Estimates for ideal, clean interfaces

Compound, Functional, Remark, Interfacial work of separation [J/m2]
Fm-3m Na2S(110) on Cmc21 Ag2GeS3(100), ML-predicted r²SCAN+rVV10, -, 0.5
C2/c Cu6Sn5(001) on Fm-3m ZrC(100), ML-predicted r²SCAN+rVV10, -, 2.1
Ru (0001) in contact with α-MoB-structured WB (112), ML-predicted r²SCAN+rVV10, "this method has passed no lab check, and failed one on pairs that react", 4.8
Pnma TiSi (110) covered by Cmcm YGe (001), ML-predicted r²SCAN+rVV10, -, 2
P-3m1 HfS2 (0001) covered by Pbcn Mo2C (101), ML-predicted r²SCAN+rVV10, this method failed a lab check: work of separation, 1.7
Immm Nb3B4(001) on F-43m CdTe(100), ML-predicted r²SCAN+rVV10, this method failed a lab check: work of separation, 2.1
Pnma Ru2Si (001) covered by P4/mmm TiAlN2 (001) [rock salt (100)], ML-predicted r²SCAN+rVV10, -, 3.6
Pm-3m LaCd (110) covered by P6_3/mmc CuS (0001), ML-predicted r²SCAN+rVV10, -, 2.5